Q: What does ML-r²SCAN with HSE06's shift give for amorphous P31Te46Se23 (remark: a learned potential made the glass; this method failed a lab check)?
A: The predicted band gap energy by the Tauc method is 0.79 eV.

Task: estimate the ML-DFT (r2SCAN) result for the (401) surface of RbSn2Ge3 [C2/m].
Answer: workfunction 3.71 eV

Task: estimate the ML-r²SCAN+rVV10 result for bilayer ZrNiS4 (remark: this method failed a lab check).
Answer: reversible work of separation per unit interface area 0.327 J m⁻²

Task: estimate the ML-r²SCAN+rVV10 result for a-Sb–Te–Se–S (26 at.% Sb, 24 at.% Te, 27 at.% Se and 23 at.% S) (remark: a learned potential made the glass).
Answer: formation energy per atom -0.07 eV atom⁻¹